Estimated by a model fitted to DFT

ML-predicted HSE06 run on cubic Sc2O3 (Ia-3), 1NN complex of W occupying one Sc site with the Cl_i defect (remark: shallow levels aren't counted) finished: +3/+2 level relative to the VBM = 2.15 eV
estimated HSE06 hybrid DFT run on 4H-SiC (P63mc), Mg on C's site next to interstitial vanadium (V, which isn't a vacancy) (remark: shallow levels aren't counted) finished: E(0/-) - E_VBM = 2.52 eV
surrogate HSE06 run on monoclinic HfO2 (P21/c), C_Hf-Cu_i complex (remark: shallow levels aren't counted) finished: ε(+1/-1) above the valence band maximum = 3.66 eV
surrogate HSE06 run on β-Ga2O3 (C2/m), substitutional P on the O sublattice paired with a Ti_Ga substitution (remark: shallow levels aren't counted) finished: ε(0/-1) referenced to the valence band edge = 4.13 eV